Estimated by a model fitted to DFT

orthorhombic BiNbO₄(010) on a monoclinic Nb₂O₅(100) substrate / surrogate r²SCAN+rVV10 / separation work: 0.6 J/m²
tetragonal Sr₂TiO₄(001) on a tetragonal ZrO₂(001) substrate / surrogate r²SCAN+rVV10 / separation work: 1 J/m²
tetragonal PbTiO₃(100) on a monoclinic As₂S₃(010) substrate / surrogate r²SCAN+rVV10 / separation work: 0.6 J/m²
hexagonal Ti(0001) on a tetragonal NbGa₃(112) substrate / surrogate r²SCAN+rVV10 / separation work: 3.9 J/m²
P6222 NbGe2(0001) on I-42m Cu2HgSiTe4(110) / surrogate r²SCAN+rVV10 (remark: this method failed a lab check: work of separation) / separation work: 1.2 J/m²
hexagonal Tc(0001) on a cubic Si(110) substrate / surrogate r²SCAN+rVV10 (remark: this method failed a lab check: work of separation) / separation work: 3.8 J/m²
hexagonal Ti₂AlN(0001) on a cubic CdSe(111)A substrate / surrogate r²SCAN+rVV10 (remark: this method failed a lab check: work of separation) / separation work: 2.7 J/m²
cubic PrCd(110) on an orthorhombic YSi(111) substrate / surrogate r²SCAN+rVV10 / separation work: 1.9 J/m²
cubic Th(100) on a cubic Nb₃Sn(100) substrate / surrogate r²SCAN+rVV10 / separation work: 2.9 J/m²
orthorhombic PdSi(011) on a tetragonal ZrSiSe(001) substrate / surrogate r²SCAN+rVV10 / separation work: 0.7 J/m²
F-43m CdS(100) on Fm-3m SnF3(100) / surrogate r²SCAN+rVV10 / separation work: 0.6 J/m²
Ti-terminated Ti₂SnC(0001) with a Pb(111) overlayer / surrogate r²SCAN+rVV10 (remark: this method has passed no lab check, and failed one on pairs that react) / ideal work of separation (W_sep): 2.6 J/m²
cubic CoSi₂(111) on a cubic YMg(100) substrate / surrogate r²SCAN+rVV10 / separation work: 3.3 J/m²
orthorhombic Nb₂B₃(010) on a monoclinic YNbO₄(22-1) substrate / surrogate r²SCAN+rVV10 (remark: this method failed a lab check: work of separation) / separation work: 2 J/m²
rhombohedral NaErS₂(0001) on a tetragonal HfSiO₄(100) substrate / surrogate r²SCAN+rVV10 / separation work: 0.4 J/m²
tetragonal V₈N(100) on a cubic IrAs₃(110) substrate / surrogate r²SCAN+rVV10 (remark: this method failed a lab check: work of separation) / separation work: 3.8 J/m²